# Predictions of a model fitted to DFT for real and hypothetical materials

interface of CaSnO3 with LaScO3 (substrate: KTaO3(001)) by an ML model of a dielectric-dependent hybrid + spin-orbit coupling (remark: this method failed a lab check) => conduction-band offset (second layer minus the first layer) 2.23 eV
interface of β-AlxIn1−xGaO3 (x = 0.75) with β-(AlxIn1−x)2O3 (x = 0.75) (substrate: β-Al0.5Ga1.5O3(001)) by an ML model of a dielectric-dependent hybrid + spin-orbit coupling (remark: this method failed a lab check) => conduction-band offset (second layer minus the first layer) 0.35 eV